## Cmcm FeAl6(100) on Fddd RuAl2(001)
ML-r2SCAN+rVV10 with HSE06 band edges results
remark: this method failed a lab check
electron barrier: 0.7 eV

## Pm-3m NiAl(110) on Pna21 CdP2(100), fit 2
ML-r2SCAN+rVV10 with HSE06 band edges results
remark: this method failed a lab check
electron barrier: 1.0 eV

## VRh₃(111) [Pm3̄m]/GeTe(111) [Fm3̄m] interface
ML-r2SCAN+rVV10 with HSE06 band edges results
remark: this method failed a lab check
electron barrier: 0.1 eV

## FePt(001) [P4/mmm]/PdSe₂(001) [Pbca] interface
ML-r2SCAN+rVV10 with HSE06 band edges results
remark: this method failed a lab check
electron barrier: 0.3 eV

## Fm-3m Ag(110) on P4/mbm RbAlF4(001)
ML-r2SCAN+rVV10 with HSE06 band edges results
remark: this method failed a lab check
electron barrier: 5.0 eV

## TaNi₂(001) [I4/mmm]/SnTe(100) [Fm3̄m] interface
ML-r2SCAN+rVV10 with HSE06 band edges results
remark: this method failed a lab check
electron barrier: 0.3 eV

## Pnma ZrGe(001) on Pca21 ZrO2(110), fit 3
ML-r2SCAN+rVV10 with HSE06 band edges results
remark: this method failed a lab check
electron barrier: 1.4 eV

## Pt(111) [Fm3̄m]/BiVO₄(010) [Pbcn] interface
ML-r2SCAN+rVV10 with HSE06 band edges results
remark: this method failed a lab check
electron barrier: 0.9 eV

## MoB₂(101̄4) [R3̄m]/Ca₂PI(101̄4) [R3̄m] interface, fit 4
ML-r2SCAN+rVV10 with HSE06 band edges results
remark: this method failed a lab check
electron barrier: 0.9 eV

## P6/mmm CoSn(0001) on R-3m RbErO2(10-14)
ML-r2SCAN+rVV10 with HSE06 band edges results
remark: this method failed a lab check; 4f levels left out
electron barrier: 2.2 eV

## Pb(110) [Fm3̄m]/CuInO₂(011̄2) [R3̄m] interface
ML-r2SCAN+rVV10 with HSE06 band edges results
remark: this method failed a lab check
electron barrier: 0.3 eV

## Al(111) [Fm3̄m]/LiZnP(110) [F4̄3m] interface
ML-r2SCAN+rVV10 with HSE06 band edges results
remark: this method failed a lab check
electron barrier: 0.8 eV